Formula; Space group; Functional; Elastic shear modulus [GPa]
Al4NiCuN2; P-3m1; ML-r²SCAN; 95
CoPa2SnO8; Cmmm; ML-r2SCAN+U; 64
MgMoIr2; I4/mmm; ML-r2SCAN+rVV10; 113
BaY3Co3Cu2Ir; Cmcm; ML-r²SCAN; 28
La4Ni2Cu; Cc; ML-r²SCAN; 12
YSc2Pd9; P4/mmm; ML-r²SCAN; 61
Ag3AlSe4; P-43n; ML-r²SCAN; 7
In8I7Br; Cmcm; ML-r²SCAN; 6